Surrogate-model predictions

HfZrO4 [Pc], vacancy of Zr next to interstitial Cu, an ordered alloy by ML-estimated HSE => binding energy (V_Zr^{3-} + Cu_i^{2+} -> (V_Zr-Cu_i)^{-}, energy cost of separating the pair) 3.64 eV
beta-Si3N4, oxygen–chromium complex (O_N–Cr_i) by ML-HSE => binding energy (O_N^{0} + Cr_i^{0} -> (O_N-Cr_i)^{0}, energy cost of separating the pair) 1.81 eV
4H-SiC [P63mc], Au on Si's site next to Be on Si's site by ML-HSE (remark: shallow levels aren't counted) => transition level ε(+/0) measured from the VBM 0.05 eV
HfSiO4 [I41/amd], C on Si's site next to Zr on Hf's site by surrogate HSE (remark: shallow levels aren't counted) => transition level ε(2+/+) measured from the VBM 0.27 eV
alpha-quartz GeO2 [P3121], P on O's site next to S on O's site by surrogate HSE => binding energy (P_O^{+} + S_O^{+} -> (P_O-S_O)^{2+}, energy cost of separating the pair) 1.3 eV
bixbyite In2O3, barium–titanium complex (Ba_In–Ti_In) by estimated HSE (remark: shallow levels aren't counted) => transition level ε(+/0) measured from the VBM 0.57 eV
rhombohedral LaAlO3 [R-3c], N on O's site next to Se on O's site by ML-estimated HSE => binding energy (N_O^{-} + Se_O^{0} -> (N_O-Se_O)^{-}, energy cost of separating the pair) 0.1 eV
GaAs (gallium arsenide), aluminum–aluminum complex (Al_Ga–Al_Ga) by surrogate HSE => binding energy (neutral defects, energy cost of separating the pair) -0.04 eV
wurtzite GaN [P63mc], Ge on Ga's site next to Na on Ga's site by surrogate HSE => binding energy (Ge_Ga^{+} + Na_Ga^{-} -> (Ge_Ga-Na_Ga)^{0}, energy cost of separating the pair) 0.7 eV
SiGe [F-43m], C migration by the interstitial mechanism, ordered zinc-blende, charge +2 by ML-r²SCAN => migration barrier 0.83 eV
monoclinic HfO2 [P21/c], In on Hf's site next to interstitial Hf by ML-estimated HSE (remark: shallow levels aren't counted) => transition level ε(2-/3-) measured from the VBM 5.57 eV
theta-Al2O3, phosphorus–vacancy complex (P_Al–V_Al) by estimated HSE => binding energy (EF = Ev + Eg/2, energy cost of separating the pair) 3.18 eV
monoclinic ZrO2 [P21/c], Ba on Zr's site next to Ge on Zr's site by ML-predicted HSE => binding energy (EF = Ev + Eg/2, energy cost of separating the pair) 0.92 eV
quartz (SiO2) [P3_221, trigonal], beryllium–zinc complex (Be_Si–Zn_Si) by estimated HSE (remark: shallow levels aren't counted) => transition level ε(3-/4-) measured from the VBM 4.71 eV
2H-WS2 [P6_3/mmc, hexagonal], oxygen–nitrogen complex (O_S–N_i) by surrogate HSE => binding energy (O_S^{0} + N_i^{-} -> (O_S-N_i)^{-}, energy cost of separating the pair) 0.42 eV
GaSb (gallium antimonide), beryllium–selenium complex (Be_Ga–Se_Sb) by ML-estimated HSE => binding energy (Be_Ga^{-} + Se_Sb^{+} -> (Be_Ga-Se_Sb)^{0}, energy cost of separating the pair) 0.31 eV